1. orthorhombic La3Pt4As4 [Immm], (101) surface plane: an ML model of the study of adsorption in HSE06 (starting from r2SCAN's structures) HSE06 ΔE_ads(F) -1.71 eV
2. triclinic Pd13S2 [P-1], (001) surface plane: ML-RPBE E_ads of CO (RPBE) -1.52 eV
3. tetragonal Fe4Ga3Si [P4/mmm], (104) surface plane: ML-r2SCAN meta-GGA r²SCAN adsorption energy of CO -1.93 eV
4. rhombohedral Sc2TiNiSnP3 [R-3m], (0001) surface plane: ML-r2SCAN meta-GGA r²SCAN adsorption energy of H2O -0.26 eV
5. triclinic RaFe2(P2O7)2 [P-1], (11-1) surface plane: ML-r2SCAN meta-GGA r²SCAN adsorption energy of CO -0.49 eV
6. rhombohedral ordered Mg0.25Zn0.75S [R3c], (01-12) surface plane: ML-r2SCAN meta-GGA DFT-r2SCAN adsorption energy of atomic fluorine 0.72 eV
7. La4Li2ThSe8 [C2], (10-1) surface: an ML model of the study of adsorption in HSE06 (starting from r2SCAN's structures) HSE06 ΔE_ads(H) -0.16 eV
8. tetragonal RhCuSi2 [P4/nmm], (111) surface plane: ML-RPBE RPBE ΔE_ads(*H) -0.28 eV
9. ScPdB [Cmcm], (170) surface: ML-BEEF-vdW, on RPBE's structures CO adsorption energy (BEEF-vdW) -1.51 eV
10. orthorhombic LaGaSb2 [C222_1], (001) surface plane: ML-RPBE E_ads of CO (RPBE) -0.45 eV
11. rhombohedral Hf2V3Ru [R-3m], (0001) surface plane: ML-r2SCAN meta-GGA r²SCAN adsorption energy of NH3 -1.33 eV
12. cubic Ir3Ge [Pm-3n], (100) surface plane: ML-RPBE RPBE ΔE_ads(*N) -0.01 eV
13. monoclinic Nb2NiAs [P2_1/m], (100) surface plane: an ML model of the study of adsorption in HSE06 (starting from r2SCAN's structures) HSE06 ΔE_ads(H) -0.90 eV
14. monoclinic PrNiCd [Cc], (010) surface plane: ML-r2SCAN meta-GGA DFT-r2SCAN adsorption energy of atomic carbon 2.18 eV
15. tetragonal Nb2GeSb3 [P-4m2], (001) surface plane: ML-RPBE E_ads of OH (RPBE) 0.25 eV
16. cubic Sc2Pd6Zn [Fm-3m], (111) surface plane: ML-RPBE RPBE ΔE_ads(*O) 0.09 eV
17. cubic ScNbAl4 [F-43m], (100) surface plane: an ML model of the study of adsorption in HSE06 (starting from r2SCAN+rVV10's structures) HSE06 ΔE_ads(H) -0.81 eV
18. monoclinic ZrTi4N [C2/c], (100) surface plane: an ML model of the study of adsorption in HSE06 (starting from r2SCAN's structures) HSE06 ΔE_ads(H) -1.34 eV
19. monoclinic LiCuSiAgW [Pm], (111) surface plane: ML-RPBE RPBE ΔE_ads(*H) -0.60 eV
20. hexagonal NbRe2N2 [P6_3/mmc], (10-10) surface plane: ML-RPBE E_ads of OH (RPBE) -1.17 eV
21. triclinic KNiPd14PTe2 [P1], (-112) surface plane: ML-r2SCAN meta-GGA DFT-r2SCAN adsorption energy of atomic carbon 2.21 eV
22. hexagonal LaAuSi [P-62m], (10-10) surface plane: ML-RPBE RPBE ΔE_ads(*C) 2.49 eV
23. Ca3LaIr4 [R3], (01-12) surface: ML-RPBE E_ads of CO (RPBE) -2.49 eV
24. monoclinic Ga4GeO8 [C2/m], (20-1) surface plane: an ML model of the study of adsorption in HSE06 (starting from r2SCAN's structures) OH adsorption energy (HSE06) 1.85 eV
25. trigonal HfSnO [P3m1], (01-11) surface plane: ML-r2SCAN meta-GGA DFT-r2SCAN adsorption energy of atomic oxygen -1.50 eV
26. Mn6Tl2Sn2Se7O8 [Fd-3m], (111) surface: ML-RPBE E_ads of OOH (RPBE) 3.55 eV
27. orthorhombic SrSc2SiO6 [Cmc2_1], (100) surface plane: an ML model of the study of adsorption in HSE06 (starting from r2SCAN's structures) NH3 adsorption energy (HSE06) -1.07 eV
28. monoclinic CsScGeTe4 [Pm], (100) surface plane: ML-BEEF-vdW, on RPBE's structures N adsorption energy (BEEF-vdW) 1.35 eV
29. tetragonal HfIr8 [I4/mmm], (301) surface plane: ML-RPBE RPBE ΔE_ads(*O) 0.10 eV
30. orthorhombic Cs3La3Sm4Ge6O24 [C222_1], (110) surface plane: an ML model of the study of adsorption in HSE06 (starting from r2SCAN's structures) HSE06 ΔE_ads(H) 0.15 eV
31. rhombohedral CaTi2Ni9 [R-3m], (11-26) surface plane: ML-RPBE RPBE ΔE_ads(*Cl) -2.07 eV
32. monoclinic Rh6As5 [C2/c], (112) surface plane: ML-RPBE RPBE ΔE_ads(*O) 1.10 eV